Rough figures, taken from calculations and perturbed at random.

If approximate r2SCAN is used for Sb incorporated on As or P sites at the In₀.₅Ga₀.₅As/InP(001) heterojunction interface (1.43 x 10^14 cm^-2), the resulting energy relative to the main interface site (in place of As, in the first atomic layer of In0.5Ga0.5As) is about -0.05 eV.
Evaluating the energy relative to the main interface site (in place of Ge, in the third atomic layer of Si0.25Ge0.75) for Pb_Ge or Pb_Si at the Ge/Si₀.₂₅Ge₀.₇₅(001) heterointerface (1.59 x 10^14 cm^-2) (remark: the alloy is an ordered stand-in) with approximate r2SCAN gives about 0.01 eV.
For Sn in place of Ge or Si at the interface of Ge on Si(001) (1.69×10¹⁴ per cm²), approximate HSE06 gives the energy relative to the main interface site (in place of Si, in the first atomic layer of Si) as about 0.01 eV.
If approximate r2SCAN is used for a substitutional S impurity (Ge or Si site) at the Ge-on-Si(111) interface (1.95 x 10^14 cm^-2), the resulting energy relative to the main interface site (in place of Ge, in the interior of Ge) is 0.5 eV.
Approximate HSE06 | In₀.₅Al₀.₅As on (001) In₀.₅Ga₀.₅As with C substitution for As at the interface (1.44 x 10^14 cm^-2) | energy relative to the main interface site (in place of As, in the second atomic layer of In0.5Al0.5As) | -0.05 eV
Evaluating the energy relative to the main interface site (in place of Ge, in the first atomic layer of Ge) for a substitutional Ga impurity (Ge or Si site) at the Ge-on-Si(111) interface (1.95 x 10^14 cm^-2) with approximate HSE06 gives about 0.06 eV.
